SrNiIn4O8 in R3m, 300 K by ML-DFT-r2SCAN => median free path (heat carriers) 37 nm
Mg3Co in P6_3/mmc by ML-DFT-r2SCAN => reflectance (dip in reflectance) 59 %
Cd4(OH)S3Cl in P2_1/m by ML-r²SCAN+rVV10 => elastic constant (C66) 14 GPa
BaAgTeF in P4/nmm by ML-DFT-r2SCAN => predicted least direct gap with spin-orbit coupling 1.8 eV
La4AuTe2Se in P2/m by ML-r²SCAN+rVV10 => resistivity times mean free path 29 ×10⁻¹⁶ Ω m²
CaYSc2Se4 in P2/m by ML-DFT-r2SCAN => interband ε2 (5 eV) 7.6
P4Se3S3 in Pmc21 by ML-r²SCAN+rVV10 shifted to the HSE06 gap => birefringence at long wavelengths 0.7
CuSiBiPt2Se6 in Cm by ML-r²SCAN+rVV10 => longitudinal sound speed 3.5 km/s
Ni9CoSi2 in P4/mmm by ML-DFT-r2SCAN => interband ε2 (2 eV) 26
SrAu3(PO4)3 in Imma by ML-r²SCAN+U shifted to the HSE06 gap => onset of direct absorption at 1 per μm 2.2 eV
Ba2HgTeO6 in C2/m by ML-DFT-r2SCAN => predicted gap slope with log volume -2.6 eV
K2S5 in Pnma, 300 K by ML-DFT-r2SCAN => median free path (heat carriers) 8 nm